# Learned estimates of DFT results (not first-principles results)

| compound | method | remark | Schottky barrier Φn [eV] |
|---|---|---|---|
| TaSi2(10-10)/In2O3(110) stack | ML-r²SCAN+rVV10 with HSE06 band edges | this method failed a lab check | -0.40 |
| Sc5Ge3(0001)/Y2Si2O7(110) stack | ML-r²SCAN+rVV10 with HSE06 band edges | this method failed a lab check | 1.28 |
| hexagonal NbN(10-10)/Ba2ZnN2(001) stack | ML-r²SCAN+rVV10 with HSE06 band edges | this method failed a lab check | 1.08 |
| Fe3Si(110)/MgI2(0001) stack | ML-r²SCAN+rVV10 with HSE06 band edges | this method failed a lab check | 1.17 |
| ScGe(001)/Ca3SnO(110) stack | ML-r²SCAN+rVV10 with HSE06 band edges | this method failed a lab check | 0.57 |
| ZrRu(100)/BaO(100) stack | ML-r²SCAN+rVV10 with HSE06 band edges | this method failed a lab check | 0.26 |
| In(001)/CaAl4O7(100) stack | ML-r²SCAN+rVV10 with HSE06 band edges | this method failed a lab check | 1.96 |
| Nb2Se3(10-1)/polar orthorhombic ZrO2(100) stack | ML-r²SCAN+rVV10 with HSE06 band edges | this method failed a lab check | 1.88 |
| Pa(101)/TeS3(0001) (R-3c) stack | ML-r²SCAN+rVV10 with HSE06 band edges | this method failed a lab check | 0.11 |
| PtGe2(101)/KCl(100) stack | ML-r²SCAN+rVV10 with HSE06 band edges | this method failed a lab check | 2.97 |
| PdSi(011)/Cu2HgSiTe4(001) stack | ML-r²SCAN+rVV10 with HSE06 band edges | this method failed a lab check | 0.08 |
| Ti(10-10)/ZnSe(110) stack | ML-r²SCAN+rVV10 with HSE06 band edges | this method failed a lab check | 0.46 |
| HoMg(111)/RuGa2(001) stack | ML-r²SCAN+rVV10 with HSE06 band edges | this method failed a lab check; 4f levels left out | 0.85 |
| I41/amd Sn(100) on C2/c SrAl4O7(100) | ML-r²SCAN+rVV10 with HSE06 band edges | this method failed a lab check | 2.08 |
| Ir2Si(010)/AlGaN2(100) [wurtzite (11-20)] stack | ML-r²SCAN+rVV10 with HSE06 band edges | this method failed a lab check | 1.96 |
| YPd3(100)/cubic HfO2(111) stack | ML-r²SCAN+rVV10 with HSE06 band edges | this method failed a lab check | 1.66 |
| TiAl3(001)/La2Si2O7(011) stack | ML-r²SCAN+rVV10 with HSE06 band edges | this method failed a lab check | 2.72 |
| Pd20Te7(01-12)/Ge2Sb2Te5(0001) stack | ML-r²SCAN+rVV10 with HSE06 band edges | this method failed a lab check | 0.19 |
| Ti2GaC(0001)/V2O5(001) stack | ML-r²SCAN+rVV10 with HSE06 band edges | this method failed a lab check | 0.27 |
| Ti2AlC(0001)/TbPO4(100) stack | ML-r²SCAN+rVV10 with HSE06 band edges | this method failed a lab check; 4f levels left out | 2.54 |
| PtSe2(0001)/Li2Te(111) stack | ML-r²SCAN+rVV10 with HSE06 band edges | this method failed a lab check | 2.75 |
| Pmmn Ag3Sn(001) on R-3c ScBO3(10-14) | ML-r²SCAN+rVV10 with HSE06 band edges | this method failed a lab check | 2.15 |
| TiRe(110)/SrS(100) stack | ML-r²SCAN+rVV10 with HSE06 band edges | this method failed a lab check | 0.35 |
| LaZn5(10-10)/ScVO4(101) stack | ML-r²SCAN+rVV10 with HSE06 band edges | this method failed a lab check | 0.23 |
| Fm-3m Al(100) on Fd-3m C(111) | ML-r²SCAN+rVV10 with HSE06 band edges | this method failed a lab check | 4.20 |
| ZrB2(10-11)/SrMg2As2(0001) stack, lattice match 4 | ML-r²SCAN+rVV10 with HSE06 band edges | this method failed a lab check | 0.60 |
| Ni3P(100)/cubic C(100) stack | ML-r²SCAN+rVV10 with HSE06 band edges | this method failed a lab check | 4.43 |
| NbP(001)/PbO(100) stack | ML-r²SCAN+rVV10 with HSE06 band edges | this method failed a lab check | 0.47 |
| Ni3Si(110)/Bi2Te3(0001) stack | ML-r²SCAN+rVV10 with HSE06 band edges | this method failed a lab check | -0.53 |
| ZrMo2(100)/CeO2(110) stack | ML-r²SCAN+rVV10 with HSE06 band edges | this method failed a lab check | 0.73 |
| TaMoN(001)/ScAlN2(100) [wurtzite (11-20)] stack | ML-r²SCAN+rVV10 with HSE06 band edges | this method failed a lab check | 1.66 |
| PtSn(10-11)/RuGe(100) stack | ML-r²SCAN+rVV10 with HSE06 band edges | this method failed a lab check | 0.32 |